Approximate values from a learned model

With ML-r2SCAN+rVV10 shifted to the HSE06 gap, we obtain for YHCl₂ (space group P6₃/mmc) an estimated absorption edge offset above Eg of 0.19 eV.

Calculations on C₁₂H₆Cl₂O₂S₂ (space group P2₁/c) with ML-r2SCAN+rVV10 shifted to the HSE06 gap yield an estimated absorption edge offset above Eg of 0.07 eV.